ML estimates for known or invented materials (not first-principles results).

1. orthorhombic SrGd2O4 (001) on cubic Mo3Ge (111): ML-r²SCAN+rVV10 shortest interatomic distance across the interface 1.97 angstrom
2. triclinic Cs2LiNpI4Br2 (P1, No. 1): ML-r²SCAN+rVV10 energy of formation including the spin-orbit interaction -1.68 eV/atom
3. cubic BaMoO3 (100) on cubic TaN (100), lattice match 2: ML-r²SCAN+rVV10 CPD 0.15 eV
4. monoclinic K2Ag2CeS4 (C2/m, No. 12): ML-r²SCAN shifted to the HSE06 gap refractive index extrapolated to infinite wavelength 2.41
5. rhombohedral Rb2MnU3S12 (R-3m, No. 166): ML-r²SCAN+U shifted to the HSE06 gap index of refraction for c-polarized light (589 nm) 2.92
6. monoclinic GeTePt2O2 (Cm, No. 8): ML-r2SCAN longitudinal wave velocity 2.94 km/s
7. tetragonal K2CaH4 (I4/mmm, No. 139), calculated at 300 K: ML-r2SCAN frequency below which phonons contribute 90% of κL 165 cm-1
8. monoclinic CaMgSi2O6 (calcium magnesium metasilicate) (C2/c, No. 15), F incorporated on the O sublattice (FO): ML-DD-RSH-CAM (remark: further charges may be stable) (+/0) donor level below the conduction band 1.92 eV